# Output of a DFT surrogate

compound & symmetry & theory & isotropic average of the lattice thermal conductivity tensor at room temperature without isotopic disorder (phonon Boltzmann equation, r2SCAN meta-GGA) [W/(m K)] \\
\hline
AlBSe3 & P-3 & ML-r²SCAN+rVV10 & 8 \\
ZnLiSr6Ge4Sb9 & P2_12_12_1 & ML-r²SCAN+rVV10 & 0.9 \\
Sn3Mg4Ca2Se12 & P2/m & ML-r²SCAN+rVV10 & 2.0 \\
SnAu2BaS4 & I222 & ML-r²SCAN+rVV10 & 1.2 \\